| Compound | Symmetry | Functional | Result |
|---|---|---|---|
| Sr2HgGa | Fm-3m | ML-r²SCAN | Drude plasma energy ħΩ_p 4.9 eV |
| orthorhombic Y3Ga2SiPd12 | Cmmm | ML-r²SCAN | Drude plasma energy ħΩ_p 3.5 eV |
| hexagonal In3CoPt2Ge3 | P-62m | ML-r²SCAN | Drude plasma energy ħΩ_p 4.2 eV |
| hexagonal Y6ScZn4SbRh2 | P6/mmm | ML-r²SCAN | Drude plasma energy ħΩ_p 2.5 eV |
| monoclinic Mo4RhB4 | C2/m | ML-r²SCAN | Drude plasma energy ħΩ_p 4.0 eV |
| cubic ScHfPdGa | F-43m | ML-r²SCAN | Drude plasma energy ħΩ_p 3.9 eV |
| trigonal Ga3Al3O | P3m1 | ML-r²SCAN | Drude plasma energy ħΩ_p 6.3 eV |
| tetragonal ErCr2Si2 | I4/mmm | ML-r²SCAN | Drude plasma energy ħΩ_p 3.2 eV |
| orthorhombic Ti6Pd5Sn | Cmmm | ML-r²SCAN | intraband plasma energy at the r2SCAN level 3.7 eV |
| monoclinic CoRuBi | Cm | ML-r²SCAN | Drude plasma energy ħΩ_p 3.3 eV |
| cubic YCo2 | Fd-3m | ML-r²SCAN | Drude plasma energy ħΩ_p 3.2 eV |
| orthorhombic ordered Y8Si1.5Ge0.5B | Pmma | ML-r²SCAN | Drude plasma energy ħΩ_p 1.3 eV |
| tetragonal YNiPtIn | I4/mmm | ML-r²SCAN | Drude plasma energy ħΩ_p 4.6 eV |
| monoclinic Y3GaNi2Pd | Cm | ML-r²SCAN | Drude plasma energy ħΩ_p 3.1 eV |
| tetragonal LaMgIn2 | P4/mmm | ML-r²SCAN | Drude plasma energy ħΩ_p 4.7 eV |
| tetragonal Sc7MnSb8As7 | I-42m | ML-r²SCAN | Drude plasma energy ħΩ_p 4.3 eV |
| cubic ZrMoRhGa | F-43m | ML-r²SCAN | Drude plasma energy ħΩ_p 3.0 eV |
| Sc2Ti7Ga3 | Fmmm | ML-r²SCAN | Drude plasma energy ħΩ_p 1.8 eV |
| orthorhombic ZrSc2Sn | Cmcm | ML-r²SCAN | Drude plasma energy ħΩ_p 2.1 eV |
| orthorhombic HfNb2P | Cmcm | ML-r²SCAN | Drude plasma energy ħΩ_p 3.7 eV |
| Mg3Ni2CuIn3 | P-62m | ML-r²SCAN | Drude plasma energy ħΩ_p 5.1 eV |
| rhombohedral Lu8As3PSe4 | R-3m | ML-r²SCAN | Drude plasma energy ħΩ_p 4.6 eV |
| orthorhombic FePd5Cu6 | Immm | ML-r²SCAN | Drude plasma energy ħΩ_p 4.8 eV |
| trigonal LaYPd2As2 | P-3m1 | ML-r²SCAN | Drude plasma energy ħΩ_p 1.7 eV |
| tetragonal TiCu2Al3 | P4mm | ML-r²SCAN | Drude plasma energy ħΩ_p 4.2 eV |
| tetragonal Sr2Eu4SiSn2Bi12 | I4/mmm | ML-r2SCAN+rVV10 | Drude plasma energy ħΩ_p 3.6 eV |
| tetragonal Zr8PtRh8Au7 | I4mm | ML-r²SCAN | Drude plasma energy ħΩ_p 3.1 eV |
| ScPd2B | Cmce | ML-r²SCAN | Drude plasma energy ħΩ_p 3.1 eV |
| orthorhombic Fe5Ga2Al | Pbam | ML-r²SCAN | Drude plasma energy ħΩ_p 3.9 eV |
| cubic Zr3Ta3N | Fd-3m | ML-r2SCAN, from the Fermi surface | average plasma frequency 2.0 eV |
| tetragonal Sc5Co4Sn | P4/mmm | ML-r²SCAN | Drude plasma energy ħΩ_p 3.4 eV |
| filled skutterudite PrRu4P12 | - | ML-r²SCAN | Drude plasma energy ħΩ_p 1.7 eV |